# Surrogate-model predictions for known or invented materials

YbNb8Si2Ag2Rh2 (P-3m1) by ML-r²SCAN → D(E_F) 0.83 per eV per atom